Machine-learning estimates for known or invented materials (not first-principles results):

## Sr3ZrBiP2 (P-1)
ML-r²SCAN results
shear modulus G: 21 GPa

## MnFeRu2Al2 (P4/mmm)
ML-r²SCAN results
shear modulus G: 101 GPa

## Co6Sn2B (Fm-3m)
ML-r²SCAN results
shear modulus G: 66 GPa

## Ba5La11In10Co4 (Pm)
ML-r²SCAN results
shear modulus G: 16 GPa